Estimates, from a fitted model

For each compound: ML-estimated Debye temperature [K]; ML-estimated Young's modulus [GPa]; ML-estimated thermal conductivity [W m⁻¹ K⁻¹]
YPIrO is 324, 178, 9
B0.97Al0.03 is 1236, 399, 31
KTe2 is 141, 20.6, 0.8
NbTe5Au is 169, 51, 2.0
Mn0.27W0.73 is 355, 348, 15
NbTi2Ni2Pd2As4 (Pm, no. 6) is 326, 160, 2.2
HfAlNi4 is 383, 221, 12
RbCl3 is 149, 12.8, 0.69
Sr2Cu2W2P2O13 is 359, 96, 2.0
Sn14Rh3 is 241, 97, 16
La2Zn3Cu9Pd7 is 290, 126, 41
Y5Pd2O12 is 455, 185, 3.3
ScNbTi is 290, 88, 16
Pd0.99Ir0.01 (Fm-3m, no. 225) is 275, 133, 67
La3Fe2Cd3B2 is 238, 93, 2.2
Sr2AlWO6 is 519, 232, 4.4
La0.8Gd0.2Cu0.4Te2 is 205, 67, 0.9
LiCo4P12 is 620, 231, 11
LaTbOs2 is 189, 99, 14
K0.05Cs0.95Au is 109, 19.3, 1.1
ZrPt4As2 is 208, 119, 4.6
Pb0.68Sn0.3Se0.7Te0.32 is 182, 63, 1.0
GdFeGe3 is 304, 130, 10
Ba2LaSiN is 214, 60, 1.0
HoCd is 216, 78, 20
Fe4Si3 is 524, 229, 4.7
VInNi2 is 259, 123, 11
LaFeTe is 206, 68, 1.9
AlAuPr is 224, 90, 9
Gd0.7Sr0.3Pb3 is 135, 48.8, 12
Co5Si is 449, 220, 25
H7C2SeO is 244, 14.2, 1.8